Estimates for ideal, clean interfaces

ML-estimated r2SCAN+rVV10 run on Fm-3m Co2MnSn(100) on Pm-3m PdCu3(110) finished: work of separation = 3.8 J/m²
ML-estimated r2SCAN+rVV10 run on orthorhombic ThS2(100)/tetragonal LaOBr(001) interface finished: work of separation = 0.2 J/m²
ML-estimated r2SCAN+rVV10 run on cubic Fe(100)/cubic NaBr(100) interface (remark: this method failed a lab check: work of separation) finished: work of separation = 0.4 J/m²
ML-estimated r2SCAN+rVV10 run on I4/mmm La2BiO2(101) on Fd-3m YNi2(110) finished: work of separation = 2.4 J/m²
ML-estimated r2SCAN+rVV10 run on L12 VRh3(110)/rhombohedral InF3(10-14) interface (remark: this method failed a lab check: work of separation) finished: work of separation = 2.3 J/m²
ML-estimated r2SCAN+rVV10 run on Im-3m Li(111) on P42/mnm CoGa3(111) finished: work of separation = 1.9 J/m²
ML-estimated r2SCAN+rVV10 run on L10 MnPt(101)/tetragonal CuAl2(110) interface finished: work of separation = 3.4 J/m²
ML-estimated r2SCAN+rVV10 run on Pnma PtGe(001) on Ia-3 Pr2O3(100) (remark: this method failed a lab check: work of separation) finished: work of separation = 1.3 J/m²
ML-estimated r2SCAN+rVV10 run on cubic CsBr(110)/hexagonal K3Sb(0001) interface finished: work of separation = 0.2 J/m²
ML-estimated r2SCAN+rVV10 run on hexagonal AuSn(10-10)/fcc Au(110) interface finished: work of separation = 1.7 J/m²
ML-estimated r2SCAN+rVV10 run on antifluorite Ir2P(100)/NiAs-type RhTe(10-11) interface finished: work of separation = 3.2 J/m²
ML-estimated r2SCAN+rVV10 run on rhombohedral IrF3(10-14)/cubic ZrO2(110) interface finished: work of separation = 3 J/m²